{"formula": "SrSc₂Se₄", "sg": "P2₁/m, monoclinic", "xc": "ML-r2SCAN+rVV10", "remark": "without LO-TO splitting", "top optical phonon [cm-1]": 292}
{"formula": "Sr2ZnWO6", "sg": "P4bm", "xc": "ML-r2SCAN0", "remark": "without LO-TO splitting", "top optical phonon [cm-1]": 885}
{"formula": "Li₂CrSi₄O₁₀", "sg": "P1̄, triclinic", "xc": "ML-r2SCAN+U", "remark": "without LO-TO splitting", "top optical phonon [cm-1]": 1190}
{"formula": "TaCoSi", "sg": "P2₁/m, monoclinic", "xc": "ML-r2SCAN meta-GGA", "remark": "without LO-TO splitting", "top optical phonon [cm-1]": 443}
{"formula": "SrCaMnSe₃", "sg": "Cmcm, orthorhombic", "xc": "ML-r2SCAN+rVV10", "remark": "without LO-TO splitting", "top optical phonon [cm-1]": 257}
{"formula": "RbNdGeS4", "sg": "P-42m", "xc": "ML-r2SCAN+rVV10", "remark": "without LO-TO splitting", "top optical phonon [cm-1]": 410}
{"formula": "Cr₅Ga₅Ir₅Se₁₈S₁₂", "sg": "P3̄1c, trigonal", "xc": "ML-r2SCAN+U", "remark": "without LO-TO splitting", "top optical phonon [cm-1]": 392}
{"formula": "Nb3SbO10", "sg": "P4/n", "xc": "ML-r2SCAN+rVV10", "remark": "without LO-TO splitting", "top optical phonon [cm-1]": 949}
{"formula": "Ni(NO₃)₂ (nickel nitrate)", "sg": "C2/c, monoclinic", "xc": "ML-r2SCAN+U", "remark": "without LO-TO splitting", "top optical phonon [cm-1]": 1570}
{"formula": "LiMgBTe₃", "sg": "Cc, monoclinic", "xc": "ML-HSEsol", "remark": "without LO-TO splitting", "top optical phonon [cm-1]": 666}
{"formula": "Rb₂MoF₆", "sg": "Fm3̄m, cubic", "xc": "ML-r2SCAN+U", "remark": "without LO-TO splitting", "top optical phonon [cm-1]": 588}
{"formula": "Ba₃Ca₃MnO₈", "sg": "P4₂/nbc, tetragonal", "xc": "ML-r2SCAN+U", "remark": "without LO-TO splitting", "top optical phonon [cm-1]": 621}
{"formula": "CsRb2P3H6O9", "sg": "Aea2", "xc": "ML-r2SCAN meta-GGA", "remark": "without LO-TO splitting", "top optical phonon [cm-1]": 3004}
{"formula": "Cs₂Sr₂ZnP₅", "sg": "Cmc2₁, orthorhombic", "xc": "ML-r2SCANh", "remark": "without LO-TO splitting", "top optical phonon [cm-1]": 463}
{"formula": "Rb2SnP2", "sg": "Ibam", "xc": "ML-HSEsol", "remark": "without LO-TO splitting", "top optical phonon [cm-1]": 341}
{"formula": "Y₂NiSiO₆", "sg": "Cmc2₁, orthorhombic", "xc": "ML-r2SCAN+U", "remark": "without LO-TO splitting", "top optical phonon [cm-1]": 919}
{"formula": "HoWB₄", "sg": "Pbam, orthorhombic", "xc": "ML-r2SCAN meta-GGA", "remark": "without LO-TO splitting", "top optical phonon [cm-1]": 884}
{"formula": "MgGa2N2", "sg": "R-3m", "xc": "ML-r2SCAN meta-GGA", "remark": "without LO-TO splitting", "top optical phonon [cm-1]": 596}
{"formula": "InGaO₃", "sg": "P6₃cm, hexagonal", "xc": "ML-r2SCAN meta-GGA", "remark": "without LO-TO splitting", "top optical phonon [cm-1]": 696}
{"formula": "Mg₃(AsO₄)₂ (magnesium arsenate)", "sg": "I4/mcm, tetragonal", "xc": "ML-r2SCAN meta-GGA", "remark": "without LO-TO splitting", "top optical phonon [cm-1]": 909}
{"formula": "Ag₂CuReO₈", "sg": "Cmmm, orthorhombic", "xc": "ML-r2SCAN meta-GGA", "remark": "without LO-TO splitting", "top optical phonon [cm-1]": 793}
{"formula": "Ag2VInF8", "sg": "P2/m", "xc": "ML-r2SCAN+U", "remark": "without LO-TO splitting", "top optical phonon [cm-1]": 573}
{"formula": "Sr₂SnMoO₆", "sg": "P2₁/c, monoclinic", "xc": "ML-r2SCAN+U", "remark": "without LO-TO splitting", "top optical phonon [cm-1]": 762}
{"formula": "ScFe₂Co₂RhF₁₈", "sg": "P3̄m1, trigonal", "xc": "ML-r2SCAN meta-GGA", "remark": "without LO-TO splitting", "top optical phonon [cm-1]": 665}
{"formula": "C₁₂H₃₀N₂O₇", "sg": "R3, rhombohedral", "xc": "ML-r2SCAN+rVV10", "remark": "without LO-TO splitting", "top optical phonon [cm-1]": 3265}
{"formula": "Hf9VN20", "sg": "P1", "xc": "ML-r2SCAN+U", "remark": "without LO-TO splitting", "top optical phonon [cm-1]": 1549}
{"formula": "PdGa₂O₄", "sg": "I4̄2d, tetragonal", "xc": "ML-r2SCAN meta-GGA", "remark": "without LO-TO splitting", "top optical phonon [cm-1]": 742}
{"formula": "K₃Sr(CO₃)(PO₄)", "sg": "P2₁, monoclinic", "xc": "ML-r2SCAN meta-GGA", "remark": "without LO-TO splitting", "top optical phonon [cm-1]": 1471}
{"formula": "MnSi₃O₆", "sg": "Cmmm, orthorhombic", "xc": "ML-r2SCAN+U", "remark": "without LO-TO splitting", "top optical phonon [cm-1]": 1071}
{"formula": "Ca₆TiSe₈", "sg": "Fm3̄m, cubic", "xc": "ML-r2SCAN+rVV10", "remark": "without LO-TO splitting", "top optical phonon [cm-1]": 257}
{"formula": "NaTlHgF₆", "sg": "P4₂nm, tetragonal", "xc": "ML-r2SCAN meta-GGA", "remark": "without LO-TO splitting", "top optical phonon [cm-1]": 484}
{"formula": "CsNa₇Al₈Si₁₂O₄₀", "sg": "P3, trigonal", "xc": "ML-r2SCAN meta-GGA", "remark": "without LO-TO splitting", "top optical phonon [cm-1]": 1192}